Output of a DFT surrogate for possibly hypothetical materials

Formula; Symmetry; Case; Theory; Remark; Result
Ac₃La₂₁As₈O₄₈; #206; V_O, under the most favorable growth conditions for the defect; ML-r2SCAN with HSE06 band edges; further charges may be stable; energy of defect formation with the Fermi level at the gap centre 1.3 eV
TeTi3O7; P21/m; Ti vacancy, in the growth that favours it most; ML-r2SCAN with HSE06 band edges; further charges may be stable; energy of defect formation with the Fermi level at the gap centre 1.6 eV
Na₃BP₂; #14; S_P, under the most favorable growth conditions for the defect; ML-r2SCAN with HSE06 band edges; further charges may be stable; energy of defect formation with the Fermi level at the gap centre 1.8 eV
HgCd₂Se₃; #9; Hg_Cd, under the most favorable growth conditions for the defect; ML-r2SCAN+rVV10 with HSE06 band edges; further charges may be stable; energy of defect formation with the Fermi level at the gap centre 0.1 eV
Ge2TeSe; R3m; interstitial Se, in the growth that favours it most; ML-r2SCAN+rVV10 with HSE06 band edges; further charges may be stable; energy of defect formation with the Fermi level at the gap centre 0.7 eV
Mg₂HgCdSe₄; #121; Co_Hg, under the most favorable growth conditions for the defect; ML-r2SCAN+rVV10 with HSE06 band edges; further charges may be stable; energy of defect formation with the Fermi level at the gap centre 0.3 eV
Cu₃NbTe₄; #215; Sb_Nb, under the most favorable growth conditions for the defect; ML-r2SCAN+rVV10 with HSE06 band edges; further charges may be stable; energy of defect formation with the Fermi level at the gap centre 0.7 eV
InPO₄; #63; Hᵢ, under the most favorable growth conditions for the defect; ML-r2SCAN with HSE06 band edges; further charges may be stable; energy of defect formation with the Fermi level at the gap centre 0.2 eV
cuprite Cu₂O; -; C_O, under the most favorable growth conditions for the defect; ML-r2SCAN with HSE06 band edges; further charges may be stable; energy of defect formation with the Fermi level at the gap centre 4.3 eV
SbO(AsO₄); #19; Ga_As, under the most favorable growth conditions for the defect; ML-r2SCAN with HSE06 band edges; further charges may be stable; energy of defect formation with the Fermi level at the gap centre 3.7 eV
AgCuAl2Te4; I-4; interstitial Li, in the growth that favours it most; ML-r2SCAN+rVV10 with HSE06 band edges; further charges may be stable; energy of defect formation with the Fermi level at the gap centre 1.3 eV
ordered Hg₀.₅Cd₀.₅Te; #115; Na_Cd, under the most favorable growth conditions for the defect; ML-r2SCAN+rVV10 with HSE06 band edges; further charges may be stable; energy of defect formation with the Fermi level at the gap centre 0.6 eV
Sr₂HfO₄; #138; Zr_Hf; an ML model of the study of a defect (r2SCAN, against HSE06's band edges, with one trapped carrier's self-interaction removed); further charges may be stable; defect formation energy at mid-gap under the most favorable growth conditions 0.1 eV
YBiO3; R3c; Tm on Y's site, in the growth that favours it most; ML-r2SCAN with HSE06 band edges; further charges may be stable; energy of defect formation with the Fermi level at the gap centre 0.1 eV
InAlO₃; #12; V_O, under the most favorable growth conditions for the defect; ML-r2SCAN with HSE06 band edges; further charges may be stable; energy of defect formation with the Fermi level at the gap centre 0.4 eV
SiO2; P3221; Al on Si's site, in the growth that favours it most; ML-r2SCAN with HSE06 band edges; further charges may be stable; energy of defect formation with the Fermi level at the gap centre 0.4 eV